Rough figures, taken from calculations and perturbed at random

monoclinic hafnium oxide (P21/c, #14), pair made of silicon replacing hafnium and the nitrogen interstitial (Si_Hf–N_i) by approximate HSE06 hybrid DFT (remark: N_i can rearrange into a lower defect) => binding energy (positive if they attract) (Si_Hf(0) + N_i(-1) → Si_Hf–N_i(-1)) 1.28 eV